crystal & functional & interface energy [J/m²] \\
\hline
Cu$_{2}$Sb/BAs (110) Schottky junction & ML-r²SCAN & 1.17 \\
PdGa/β-Ga$_{2}$O$_{3}$ (001) Schottky junction & ML-r²SCAN & 1.52 \\
MgPd on GaN(10-10) & ML-r²SCAN & 1.30 \\
TiPt$_{3}$/In$_{2}$AsP (001) Schottky junction & ML-r²SCAN & 0.76 \\
La$_{3}$Se$_{4}$/4H-SiC (0001) Schottky junction & ML-r²SCAN & 2.13 \\
BePd on GaAs(001) & ML-r²SCAN & 0.98 \\
Ru/ZnO (10$\bar{1}$0) Schottky junction & ML-r²SCAN & 2.71 \\
WB on diamond(110) & ML-r²SCAN & 4.46 \\